Estimates only: a machine-learned model predicted what each named method would give, and no value below is a calculation or measurement. Some random noise has been added.

Going by surrogate r2SCAN, the interface segregation energy (referenced to the dopant inside the semiconductor, negative if the best interface site attracts it) for an interstitial Al atom at an interface site in the YGa6/Si(100) stack (remark: an idealized interface) should be -2.15 eV.
Within the surrogate r2SCAN approximation, the interface segregation energy (referenced to the dopant inside the semiconductor, negative if the best interface site attracts it) for the Fe_i defect at the VGe2/Si(111) interface (remark: an idealized interface) takes the value about -2.27 eV.
For an interface between amorphous Ga0.7La0.3O1.5 and Si(100) containing B on a host lattice site (remark: an idealized interface; a learned potential made the glass), we find the surrogate r2SCAN segregation energy (negative when the best interface site is more stable than a site inside the semiconductor) to be about -0.3 eV.
For substitutional S at the Si(111) face beneath a layer of ErS (remark: an idealized interface), the dopant segregation energy expected from surrogate r2SCAN is -2.7 eV.
Evaluating the segregation energy per atom (most stable interface position minus a position inside the semiconductor) for LaGe on SiGe(100) with one Al atom in an interstitial position at the interface (remark: an idealized interface) with surrogate r2SCAN gives -3.2 eV.
Surrogate r2SCAN | Ti at an interstitial site at the Si(100) face beneath a layer of amorphous HfTiO4 (remark: an idealized interface; a learned potential made the glass) | bulk-to-interface transfer energy (dopant energy at the best interface site minus that in the semiconductor) | -1.29 eV
Going by surrogate r2SCAN, the interface segregation energy (lowest-energy interface site minus semiconductor bulk site) for the P_Si substitutional defect where CuAl meets Si(100) (remark: an idealized interface) should be about -1.3 eV.
